crystal  method  remark  gravimetric density [g/cc]
melt-quenched amorphous W49Ni45P6  ML-r2SCAN  a learned potential made the glass  14.9
amorphous N77P23 oxynitride with 79% N  ML-r2SCAN+rVV10  a learned potential made the glass  3.0
glassy (Nb2O5)0.517(In2O3)0.178(SnO2)0.305  ML-r2SCAN+rVV10  a learned potential made the glass  5.2
melt-quenched amorphous Pd76Nb16Ta8  ML-r2SCAN  a learned potential made the glass  10.6
glassy Ag7Sb47Se46  ML-r2SCAN+rVV10  a learned potential made the glass  5.7
glassy Mo29Y14Si57  ML-r2SCAN  a learned potential made the glass  5.7
glassy Zr0.59Ti0.36Si0.05O0.8N0.8  ML-r2SCAN+rVV10  a learned potential made the glass  5.1
melt-quenched amorphous Ni69Fe22Pd9  ML-r2SCAN  a learned potential made the glass  9.0